Machine-learning estimates, not calculations

1. ferroelectric orthorhombic HfO2, complex of an arsenic-for-oxygen substitution and a silicon-for-hafnium substitution (AsO–SiHf): ML-hybrid DFT (HSE06) (remark: shallow levels aren't counted) (−1/+1) transition level above the valence band 2.73 eV
2. 4H-SiC, complex of a germanium-for-silicon substitution and a sulfur-for-silicon substitution (GeSi–SSi): estimated hybrid DFT (HSE06) (remark: shallow levels aren't counted) (+1/+2) double donor level above the valence band 1.93 eV